Output of a DFT surrogate for real and hypothetical materials (not calculations).

Formula	Space group	Method	Result
TlKCa$_2$Cl$_6$	R3	ML-r2SCAN+rVV10	m$_h$* 6.5 mₑ
Ti$_3$Ni$_4$In	P4/mmm	ML-r2SCAN	shear modulus 51 GPa